Estimates for ideal, clean interfaces

[ML-r2SCAN+rVV10] hexagonal Ru (0001) deposited on orthorhombic Sb2S3 (100) (remark: this method failed a lab check: work of separation): interfacial work of separation = 2.16 J m⁻²
[ML-r2SCAN+rVV10] orthorhombic Li2PdO2 (001) deposited on orthorhombic Ca2Si (100): interfacial work of separation = 1.05 J m⁻²
[ML-r2SCAN+rVV10] orthorhombic Pt2Ge3 (001) deposited on trigonal SrZn2P2 (0001) (remark: this method failed a lab check: work of separation): interfacial work of separation = 1.13 J m⁻²
[ML-r2SCAN+rVV10] orthorhombic Bi2TeO5 (100) deposited on cubic AlAs (100): interfacial work of separation = 0.95 J m⁻²
[ML-r2SCAN+rVV10] tetragonal AgInS2 (101) deposited on TiO2 (110) (P42/mnm): interfacial work of separation = 0.72 J m⁻²
[ML-r2SCAN+rVV10] fcc Cu (111) deposited on thortveitite-type In2Si2O7 (110) (remark: this method failed a lab check: work of separation): interfacial work of separation = 1.29 J m⁻²
[ML-r2SCAN+rVV10] cubic SrTe (100) deposited on monoclinic TiS3 (10-1): interfacial work of separation = 0.4 J m⁻²
[ML-r2SCAN+rVV10] monoclinic CuAl (001) deposited on hexagonal MnSb (10-10): interfacial work of separation = 1.89 J m⁻²
[ML-r2SCAN+rVV10] tetragonal Y2BiO2 (101) deposited on hexagonal BaAgP (0001) (remark: this method failed a lab check: work of separation): interfacial work of separation = 0.56 J m⁻²
[ML-r2SCAN+rVV10] trigonal SiO2 (10-10) deposited on cubic K2Se (110): interfacial work of separation = 1.36 J m⁻²
[ML-r2SCAN+rVV10] cubic FeNi3 (110) deposited on fcc Pt (100): interfacial work of separation = 4.74 J m⁻²
[ML-r2SCAN+rVV10] trigonal Pr2O3 (0001) deposited on tetragonal Bi2O2Se (101): interfacial work of separation = 0.64 J m⁻²
[ML-r2SCAN+rVV10] P-3m1 CaMg2N2(10-11) on I-42d CdSiAs2(110): interfacial work of separation = 0.69 J m⁻²
[ML-r2SCAN+rVV10] Be (0001) bonded to thortveitite-structured Y2Si2O7 (111) (remark: this method failed a lab check: a work of adhesion's change between two substrates): interfacial work of separation = 0.87 J m⁻²
[ML-r2SCAN+rVV10] orthorhombic P (010) deposited on orthorhombic perovskite NaMgF3 (010): interfacial work of separation = 0.31 J m⁻²
[ML-r2SCAN+rVV10] tetragonal Ba2Nb5O9 (001) deposited on NaTl-type LiGa (110): interfacial work of separation = 1.26 J m⁻²
[ML-r2SCAN+rVV10] Rh (001) bonded to Al-terminated aluminium diboride-structured AlB2 (0001) (remark: this method has passed no lab check, and failed one on pairs that react): interfacial work of separation = 5.87 J m⁻²
[ML-r2SCAN+rVV10] I4/mmm TiGa3(101) on I4/mmm Ca4As2O(001) (remark: this method failed a lab check: work of separation): interfacial work of separation = 1.22 J m⁻²
[ML-r2SCAN+rVV10] L21 Co2FeAl (110) deposited on cubic Rb2PbCl6 (110) (remark: this method failed a lab check: work of separation): interfacial work of separation = 1.56 J m⁻²
[ML-r2SCAN+rVV10] P-6m2 ZrTe(10-11) on Cmcm TaB(111): interfacial work of separation = 3.28 J m⁻²
[ML-r2SCAN+rVV10] cubic Rb2Se (111) deposited on orthorhombic Sr2Nb2O7 (010): interfacial work of separation = 0.34 J m⁻²
[ML-r2SCAN+rVV10] C2/c Ta6S(10-1) on Pm-3m TbZn(110): interfacial work of separation = 2.96 J m⁻²
[ML-r2SCAN+rVV10] hexagonal Si3N4 (0001) deposited on rhombohedral KLaO2 (0001): interfacial work of separation = 1.27 J m⁻²
[ML-r2SCAN+rVV10] tetragonal TiGa3 (101) deposited on zircon-type HfSiO4 (110) (remark: this method failed a lab check: work of separation): interfacial work of separation = 1.04 J m⁻²